Values estimated by a neural network for materials that may not exist.

When CsLiZn2P2O8 (No. 4) is calculated with ML-r²SCAN, the largest longitudinal e is 0.18 C/m².